Task: estimate the ML-r2SCAN with HSE06 band edges result for substitutional Ta on the Y site (Ta(Y)) in orthorhombic Y3O4Br (Cmcm) (remark: further charges may be stable).
Answer: acceptor ionization energy (0/-) 5.54 eV

Task: estimate the ML-r2SCAN with HSE06 band edges result for Al on Ti's site in TiSiO4 (F-43m) (remark: further charges may be stable).
Answer: acceptor ionization energy (0/-) 2.07 eV

Task: estimate the ML-r2SCAN with HSE06 band edges result for O vacancy in Sr6ScAl(BO3)6 (R-3) (remark: further charges may be stable).
Answer: acceptor ionization energy (0/-) 6.09 eV

Task: estimate the ML-HSE06 result for substitutional N on the S site (N(S)) in trigonal TiS2 (P-3m1) (remark: further charges may be stable).
Answer: acceptor ionization energy (0/-) 0.00 eV